Formula & Symmetry & System & Functional & Remark & Result \\
\hline
Nb2AlO5As & Cm, no. 8 & - & ML-r²SCAN+U & - & hole mass 1.5 m_e \\
Ru2Pt5 & C2/c, no. 15 & - & ML-r2SCAN & - & plasma frequency 4.1 eV \\
Ir (100)/PdS2 monolayer & - & - & ML-r²SCAN+rVV10 with HSE06 band edges & this method failed a lab check & electron barrier 0.7 eV \\
film of crystalline Nb3HfN4 on amorphous ZrO2, interfacial oxygen 4.5 nm⁻² & - & - & ML-r2SCAN & a learned potential made the glass; this method failed a lab check & effective work function 4.6 eV \\
amorphous Ge17Si19S43Te21 & - & - & an ML model of a learned potential & - & density 3.0 g/cm³ \\
KNaCaCuO2 & I-4m2 & (100) surface & ML-r2SCAN & - & adsorption energy of H by r2SCAN -0.6 eV \\
film of crystalline NbW on amorphous ZrO2 & - & - & ML-r2SCAN & a learned potential made the glass; this method failed a lab check & effective work function 3.8 eV \\
IrRe3ZrY (10-11) & P6_3mc, no. 186 & - & ML-r2SCAN & - & surface energy 2.6 J/m2 \\
MnTi6Ge (101) & Pmna, no. 53 & - & an ML model of the study of adsorption in HSE06+D4 (starting from r²SCAN+rVV10's structures) & - & adsorption energy of CO by HSE06+D4 -3.5 eV \\
AlGa5Ba5 & P-6m2, no. 187 & - & ML-r2SCAN & - & shear modulus 18 GPa \\
Cd (0001) on Ta2C (01−12) & - & - & ML-r²SCAN+rVV10 & this method failed a lab check & work of separation 2.5 J/m² \\
Ge3Si & P-4m2 & Co on Ge's site & an ML model of the study of a defect (r²SCAN, against HSE06's band edges) & further charges may be stable & defect's formation energy in mid-gap, under the growth that favours it 2.6 eV \\